# Output of a DFT surrogate (not first-principles results)

## Ti12Al2GaBi4S2 [Cmmm, orthorhombic]
ML-r2SCAN+rVV10 results
universal anisotropy factor AU: 0.42

## C16H12CoN8 [C2/c, monoclinic]
ML-r2SCAN+rVV10 results
universal anisotropy factor AU: 4.8

## La5Ta2S12 [C2/m, monoclinic]
ML-r2SCAN+U results
universal anisotropy factor AU: 0.70

## MoSe3 [P63/m, hexagonal]
ML-DFT-r2SCAN results
universal anisotropy factor AU: 2.71

## La2Co3Ge [Pmm2, orthorhombic]
ML-DFT-r2SCAN results
universal anisotropy factor AU: 0.75

## LaMgPt2Al [I-4m2, tetragonal]
ML-DFT-r2SCAN results
universal anisotropy factor AU: 0.50

## SnCuAcTe3 [Cmcm, orthorhombic]
ML-DFT-r2SCAN results
universal anisotropy factor AU: 2.43

## Y2Co6P10Pt3C4 [R3m, rhombohedral]
ML-DFT-r2SCAN results
universal anisotropy factor AU: 0.201